LaZnSn4Pt3Br (space group Ibam) was studied in ML-r²SCAN, where its interband ε2 (1.5 eV) equals 19.6.
Within ML-r²SCAN, MnRuSb₂ (space group No. 164) is found to have an interband ε2 (1.5 eV) of 21.4.
Sr3Pd8Rh (space group R3m) was studied in ML-r²SCAN, where its interband ε2 (1.5 eV) equals 25.9.
Within ML-r²SCAN, NiGaCoRh (space group No. 47) is found to have an interband ε2 (1.5 eV) of 28.6.
Within ML-r²SCAN+rVV10, La₂BaBi₅ (space group No. 65) is found to have an interband ε2 (1.5 eV) of 20.9.
Within ML-r²SCAN+rVV10, Sr₂Zr₂Bi₂As (space group No. 139) is found to have an interband ε2 (1.5 eV) of 9.5.
GaAg₁₄Pt₂ (space group No. 166) was studied in ML-r²SCAN, where its interband ε2 (1.5 eV) equals 11.0.
Within ML-r²SCAN, Zr₈Dy₂S (space group No. 12) is found to have an interband ε2 (1.5 eV) of 29.3.
Y₂RhIr₃Si₄ (space group No. 115) was studied in ML-r²SCAN, where its interband ε2 (1.5 eV) equals 22.2.
Within ML-r²SCAN, Ni₅AuZn₄ (space group No. 123) is found to have an interband ε2 (1.5 eV) of 20.8.
Within ML-r²SCAN, VMoIrPt (space group Pmmm) is found to have an interband ε2 (1.5 eV) of 39.7.
Within ML-r²SCAN, Pd₄Au₄Si (space group No. 139) is found to have an interband ε2 (1.5 eV) of 23.1.
La5PtAg2 (space group Pbam) was studied in ML-r²SCAN, where its interband ε2 (1.5 eV) equals 25.1.
Hf₄TaCrB₁₂ (space group No. 164) was studied in ML-r²SCAN, where its interband ε2 (1.5 eV) equals 25.3.
Within ML-r²SCAN, MgHfIrPt (space group No. 216) is found to have an interband ε2 (1.5 eV) of 9.0.
Ba₉La₃Ge₂P₂Pt₂ (space group No. 71) was studied in ML-r²SCAN, where its interband ε2 (1.5 eV) equals 11.2.